Surrogate-model predictions

Crystal	Method	Remark	Work of separation [J/m²]
film of Hf (0001) [P6<sub>3</sub>/mmc] on AgIn<sub>5</sub>Se<sub>8</sub> (001) [P-42m]	ML-r2SCAN+rVV10	this method failed a lab check: work of separation	2.7
film of CdS (10-10) [P6<sub>3</sub>mc] on InSiTe<sub>3</sub> (0001) [P-31m]	ML-r2SCAN+rVV10	-	0.4